Formula & Space group & System & Method & Remark & Result \\
\hline
SiO₂(111) (α-cristobalite structure) covered by V(110) & - & - & ML-r2SCAN+rVV10 with HSE06 band edges & - & ΦBn 3.70 eV \\
NiWO(PO₄)₂ & #81 & - & ML-r2SCAN+U & - & me* 5.1 m_0 \\
TiSi₂(001) [Fddd]/YGe(010), fit 2 & - & - & ML-r2SCAN+rVV10 & this method failed a lab check & work of interfacial separation 2.20 J m-2 \\
LaZn₇Ga₈Cu₈Ni₈ & #216 & - & ML-r2SCAN & - & unscreened plasma frequency 4.82 eV \\
CsLiB2C14 & P-6m2 & (10-11) surface & ML-r2SCAN & - & surface energy per unit area 1.63 J m-2 \\
PtIn₂(111)/RuP₂(010) & - & - & ML-r2SCAN+rVV10 & this method failed a lab check & work of interfacial separation 1.41 J m-2 \\
Sr₂NBr(10-11)/cubic SrZrO₃(100) interface & - & - & ML-r2SCAN+rVV10 with HSE06 band edges & - & valence band offset ΔEv (positive if lower in SrZrO₃) 1.89 eV \\
AgBr(100)/RbLuO₂(0001) interface & - & - & ML-r2SCAN+rVV10 with HSE06 band edges & - & valence band offset ΔEv (positive if lower in RbLuO₂) -1.38 eV \\
Be₂Zn₆Hg₂Se₃S₇ & #156 & temperature: 300 & ML-r2SCAN & - & isotopically pure average lattice thermal conductivity at 300 K (r2SCAN, BTE) 4.1 W m-1 K-1 \\
P6/mmm ScB2(10-11) on Fm-3m Co(100) & - & - & ML-r2SCAN+rVV10 & this method failed a lab check & work of interfacial separation 3.75 J m-2 \\
ErMg14Ga25Mo7 & P63/mmc & - & ML-r2SCAN & - & unscreened plasma frequency 2.47 eV \\
TiPt₃ contact to In₂AsP(110) & - & - & ML-r2SCAN & - & interfacial energy per unit area (γ_int) 0.70 J m-2 \\
I4/mcm Hf2Si(101) on I-42m Zr3GeO8(001) & - & - & ML-r2SCAN+rVV10 & this method failed a lab check & work of interfacial separation 2.59 J m-2 \\
SrCa₂SnSe₃S & #123 & (103) slab & ML-r2SCAN & - & surface energy per unit area 0.42 J m-2 \\
CeSi₃Se₂Br & #14 & (111) slab & ML-r2SCAN+rVV10 & - & ionization energy 4.68 eV \\
glassy Hf₀.₇₄Y₀.₂₆OxNy (N/(N+O) = 0.24) & - & - & ML-r2SCAN & a learned potential made the glass & static relative permittivity εr 21.5 \\